ML-r2SCAN+rVV10 predicts that a neutral Te vacancy in AlGeTe3 in P-31m (Te-rich) has a defect formation energy of 1.4 eV.
ML-DFT (r2SCAN) predicts that the neutral Sc vacancy (VSc) in Ga2Rh5Sc3 in P4/mbm (Sc-rich conditions) has a defect formation energy of 3.6 eV.
ML-DFT (r2SCAN) gives the neutral Pt vacancy (VPt) in Co3Ni2Pt3 in Immm (Pt-rich conditions) a defect formation energy of 1.9 eV.
ML-DFT (r2SCAN) predicts that the neutral Pt vacancy (VPt) in PtSc in Pm-3m (Pt-rich conditions) has a defect formation energy of 1.8 eV.
ML-DFT (r2SCAN) gives the neutral Li vacancy (VLi) in gamma-Li3PS4 (Li-rich conditions) a defect formation energy of 4.0 eV.
ML-DFT (r2SCAN) predicts that the neutral O vacancy (Vac_O) in MoO10TiV2 in Pccn (O-rich conditions) has a defect formation energy of 2.9 eV.
ML-DFT (r2SCAN) predicts that the neutral Ru vacancy (VRu) in Ac4B2Ge3In2Ru2 in Pmmn (Ru-rich conditions) has a defect formation energy of 2.2 eV.
ML-r2SCAN+U gives the neutral O vacancy (VO) in Bi3Mn2NiO9 in C2/c (O-rich conditions) a defect formation energy of 2.5 eV.
ML-DFT (r2SCAN) gives the neutral O vacancy (VO) in MnO14Rh3Sc4 in R-3m (O-rich conditions) a defect formation energy of 1.6 eV.
ML-r2SCAN+U predicts that the neutral O vacancy (VO) in NiO7P2 in C2 (O-rich conditions) has a defect formation energy of 0.8 eV.
ML-DFT (r2SCAN) gives the neutral O vacancy (VO) in CaO14Pb3Ru4 in R-3m (O-rich conditions) a defect formation energy of 0.5 eV.
ML-DFT (r2SCAN) predicts that the neutral N vacancy (VN) in BaHfN3Sc in P3112 (N-rich conditions) has a defect formation energy of 3.3 eV.
ML-r2SCAN+rVV10 gives the neutral F vacancy (VF) in FHfInO3 in P21/c (F-rich conditions) a defect formation energy of 5.9 eV.
ML-r2SCAN+rVV10 gives the neutral Se vacancy (VSe) in AlSe in R3m (Se-rich conditions) a defect formation energy of 3.7 eV.
ML-DFT (r2SCAN) predicts that the neutral Zn vacancy (VZn) in CaZn13 in P-3m1 (Zn-rich conditions) has a defect formation energy of 0.5 eV.
ML-DFT (r2SCAN) predicts that the neutral Zr vacancy (VZr) in Cu7Zn16Zr6 in Fm-3m (Zr-rich conditions) has a defect formation energy of 2.6 eV.